Estimated by a model fitted to DFT

- P3221 SiO2(10-11) on I4/mmm Ca4Sb2O(001): estimated r²SCAN+rVV10 work of separation 1.65 J/m²
- P6/mmm CoSn(0001) on P-6m2 ZrTe(10-10): estimated r²SCAN+rVV10 work of separation 1.26 J/m²